These calculated values have been blurred a little, so none is exact.

Approximate hybrid DFT (HSE06) metastable transition level below conduction band (+2/+1) for silicon substituting for aluminum paired with oxygen substituting for nitrogen (Si_Al–O_N) in aluminium nitride: about 1.55 eV.
What does approximate DFT (r2SCAN) give for the free energy of segregation to grain boundaries of In in Rh at 500 K? -0.4 eV.
According to approximate hybrid DFT (HSE06), the binding energy (positive if they attract) (between neutral defects) for C on O's site next to a vacancy of O in alpha-quartz SiO2 (P3221) (remark: C_O–v_O(0) has rearranged away from the named sites) equals about 0.90 eV.
For the migration barrier (in all three dimensions) of B migration by the interstitial mechanism in ZrSiO4 (I41/amd, zircon-type, charge -1), approximate DFT (r2SCAN) yields 1.60 eV.
For Li on Ga's site next to interstitial Li in wurtzite GaN (P63mc), the binding energy (positive if they attract) (between neutral defects) expected from approximate hybrid DFT (HSE06) is 4.2 eV.
In this work, the binding energy (positive if they attract) (F_O(-1) + P_Si(-3) → F_O–P_Si(-4)) for phosphorus substituting for silicon paired with fluorine substituting for oxygen (P_Si–F_O) in sinoite (disilicon dinitride oxide) (remark: some electrons of F_O–P_Si(-4) may be the host's own; F_O–P_Si(-4) may not be converged; some electrons of P_Si(-3) may be the host's own) at the approximate hybrid DFT (HSE06) level is about 0.93 eV.
According to approximate hybrid DFT (HSE06), the transition level below conduction band (-1/-2) for vanadium substituting for silicon paired with gallium substituting for silicon in 4H-carborundum equals about 0.74 eV.
In this work, the segregation energy (from the interior of Si) for Zn in place of Ge or Si at the interface of Si0.5Ge0.5 on Si(110) (0.6×10¹⁴ per cm²) (remark: the alloy is an ordered stand-in) at the approximate DFT (r2SCAN) level is -0.45 eV.
Within the approximate r²SCAN+rVV10 with HSE06 band edges approximation, the electron barrier for Re(0001)/monolayer BiOI (remark: this method failed a lab check: a barrier's change between two contacts, against spectra) takes the value -1.18 eV.
Here the unrelaxed work of separation for the crystalline W3Hf/ZrO2 interface, interfacial oxygen 7 nm⁻² (remark: a learned potential made the glass) is given by approximate DFT (r2SCAN) as about 2.6 J/m².
